Task: estimate the ML-HSE06 result for cubic Al4S3 (P2_13).
Answer: estimated band gap 0.98 eV

Task: estimate the ML-r2SCAN result for a neutral N vacancy in Hf5Nb4N6 (C2/m) (N-rich).
Answer: ΔE_f 3.20 eV

Task: estimate the ML-r2SCAN result for the a-SiO2/a-HfO2 interface with Tc–Tm oxide interlayer (cation ratio 50:50) (remark: a learned potential made the glass; this method failed a lab check; the HfO2 is largely crystalline).
Answer: ΔV_T -0.191 V

Q: What does ML-r2SCAN+rVV10 with HSE06 band edges give for Pnma TiB(001) on P-43m Cu3TaSe4(110) (remark: this method failed a lab check)?
A: The n-type Schottky barrier is 0.92 eV.

Task: estimate the ML-r2SCAN result for crystalline Ni3Pt on amorphous ZrO2 with 7 O/nm² between them (remark: a learned potential made the glass; this method failed a lab check).
Answer: effective work function (EWF) 5.83 eV

Q: What does ML-DD-r2SCANH with spin-orbit coupling give for monoclinic Y2Be2ZrO7 (C2)?
A: The estimated band gap is 6.82 eV.

Task: estimate the ML-r2SCAN+rVV10 result for W(110) on TaN-ended TaN(11−21) (ε-TaN structure) (remark: this method failed a lab check).
Answer: ideal work of separation 4.02 J m-2

Q: What does ML-r2SCAN+rVV10 give for triclinic P28H34S4O2 (P-1)?
A: The m_h* is 5.8 m_0.

Task: estimate the ML-r2SCAN result for hexagonal La3ZrPd6S11 (P6_3/m).
Answer: formation energy from the elements -1.36 eV atom⁻¹

Task: estimate the ML-r2SCAN result for triclinic Cu2ZrTe2S (P1).
Answer: B_0 47.3 GPa

Task: estimate the ML-r2SCAN result for the orthorhombic Sr2InPN4 (010) surface (Pmn2_1) (from the bulk band edges).
Answer: IP 2.32 eV

Q: What does ML-r2SCAN+rVV10 give for Li6BP(PO4)2 (Pm)?
A: The conduction-band effective mass is 0.83 m_0.